# Properties predicted by machine learning for possibly hypothetical materials (not calculations)

| Crystal | Space group | Case | Method | Result |
|---|---|---|---|---|
| CaYTe2 | Fd-3m | (311) surface | ML-PBEsol | work function φ 2.93 eV |
| tetragonal Cu2O8Sr5 | I4/mmm | - | ML-HSE06 | electronic part of the relative permittivity (εel) 4.18 |
| orthorhombic BaO14Ta8 | Pbam | - | ML-r2SCAN | G 125 GPa |
| NbAl5 | P6322 | (11-20) surface | ML-r2SCAN | surface energy σ 1.46 J/m² |